Estimated by a model fitted to DFT

At the ML-r2SCAN+rVV10 level, calcium peroxide (001) covered by trigonal lanthanum oxide (0001) shows a work of separation of 0.73 J/m². According to ML-r2SCAN+rVV10, lanthanum copper oxyselenide (102) covered by nickel antimonide (10-11) (remark: this method failed a lab check: work of separation) has a work of separation of 1.41 J/m². According to ML-r2SCAN+rVV10, Ce(001) on IrO2(110) (rutile structure) (remark: this method has passed no lab check, and failed one on pairs that react) has a work of separation of 5.55 J/m². At the ML-r2SCAN+rVV10 level, Pnma Ir2Si(001) on Fm-3m CaS(100) (remark: this method failed a lab check: work of separation) shows a work of separation of 1.37 J/m².